Output of a DFT surrogate for real and hypothetical materials (not calculations):

With ML-DFT (r2SCAN), we obtain for a crystalline MgTiN2 gate electrode on Al2O3 (remark: a learned potential made the glass; this method failed a lab check) an effective gate work function φ_m,eff of 3.97 eV.
Calculations on the amorphous SiO2/HfO2 interface modified by an oxide layer of 50 at.% Nb and 50 at.% Ho on a cation basis with ML-DFT (r2SCAN) (remark: a learned potential made the glass; this method failed a lab check; the HfO2 is largely crystalline) yield a Vth change of -0.143 V.